Predictions of a model fitted to DFT for known or invented materials.

crystal  theory  remark  energy of formation ΔE_f [eV per atom]
Hf₁₈.₃Ti₁₅O₆₆.₇ glass  ML-r2SCAN+rVV10  a learned potential made the glass  -3.5
Nb₂₃Ti₆.₅O₇₀.₅ glass  ML-r2SCAN+rVV10  a learned potential made the glass  -2.9
amorphous Zr58Si42  ML-r2SCAN  a learned potential made the glass  -0.6
amorphous Ba34Bi33Co28Al5 oxynitride with 14% N  ML-r2SCAN+rVV10  a learned potential made the glass  -1.9
Ta₂₃.₁Si₃.₆La₃.₃O₇₀ glass  ML-r2SCAN+rVV10  a learned potential made the glass  -3.1
La₂₁.₉B₁₀Hf₄.₄Mg₃.₆O₆₀.₂ glass  ML-r2SCAN+rVV10  a learned potential made the glass  -3.5
amorphous Ti42Sr38Ge20 oxide  ML-r2SCAN+rVV10  a learned potential made the glass  -3.0
aluminum-hydrogen glass (72 at.% Al and 28 at.% H, density 2.341 g/cm³)  ML-r2SCAN+rVV10  a learned potential made the glass  0.1